Estimated by a model fitted to DFT

| formula | space group | case | theory | migration barrier [eV] |
|---|---|---|---|---|
| rock-salt MgO | Fm-3m | Cl(i) diffusion, charge state +1 | ML-r2SCAN | 1.38 |